ML-r2SCAN predicts that Ta₄Ti₄FeRh (space group #47) has a modulus of elasticity in shear of 67 GPa.
ML-r2SCAN gives LiCaB₉ (space group #123) a modulus of elasticity in shear of 86 GPa.